None of the values below was calculated or measured; each is a machine-learned estimate of what the named method would yield. Some random noise has been added.

For a system consisting of Sb incorporated on the O sublattice paired with Ag incorporated on the Ce sublattice in ceria (ceric oxide), the ML-estimated HSE06 hybrid DFT complex binding energy (neutral pair from neutral constituents, positive means attraction) is 4.0 eV.
Evaluating the binding energy E$_b$ for neutral defects (energy released on pairing) for the Vac$_\text{Si}$-Se$_\text{O}$ complex in sinoite (Si$_2$N$_2$O) with ML-estimated HSE06 hybrid DFT gives about 4.83 eV.
Density functional theory with ML-estimated HSE06 hybrid DFT puts the E_bind (neutral defects, energy released on pairing) for F in an interstitial position paired with a F-for-O substitution in magnesium oxide at 5.6 eV.
Here the binding energy for neutral defects (positive = bound) for interstitial Mn neighboring interstitial Mo in CuAu-I ordered InGaAs$_2$ (P-4m2, ordered alloy structure) is given by ML-estimated HSE06 hybrid DFT as 2.6 eV.
The value we adopt for the ML-estimated HSE06 hybrid DFT binding energy for neutral defects (positive if bound) of the Ta–Au complex (Taᵢ–Auᵢ) in GaP is 1.6 eV.
For the Pd–Cl complex (Pdᵢ–Cl_S) in molybdenite (molybdenum(IV) sulfide) (P6₃/mmc), the binding energy (positive means attraction) for neutral defects at the ML-estimated HSE06 hybrid DFT level of theory is about 0.0 eV.
For a defect pair in ML MoTe$_2$ with substitutional Fe on the Te site next to F occupying one Mo site, we find the ML-estimated HSE06 hybrid DFT pair binding strength (energy by which the neutral pair lies below its separate neutral constituents) to be 3.1 eV.
In the case of a complex of a carbon interstitial and strontium incorporated on the silicon sublattice in alpha-quartz SiO2, the association energy for neutral defects (energy released on pairing) from ML-estimated HSE06 hybrid DFT is 4.9 eV.
Within the ML-estimated HSE06 hybrid DFT approximation, the pair binding energy (neutral charge states, negative if unbound) for As substituting for W as a nearest neighbour of the Pd-on-W substitution in ML WSe$_2$ takes the value about 1.2 eV.
The predicted complex binding energy (> 0 is attractive) for neutral defects for Cd on C's site next to Cl on C's site in C (Fd-3m), using ML-estimated HSE06 hybrid DFT, is 4.89 eV.
Question: For an As–Pd defect pair (As_{C}–Pd_{i}) in 3C-carborundum (F-43m), what is the binding energy (positive if they attract) (between neutral defects) in ML-estimated HSE06 hybrid DFT? Answer: 0.8 eV.
For a system consisting of a pair made of a vanadium-on-tungsten substitution and the zinc interstitial in 2H-WSe2, the ML-estimated HSE06 hybrid DFT binding energy of the complex for neutral defects (> 0 is attractive) is about 1.9 eV.
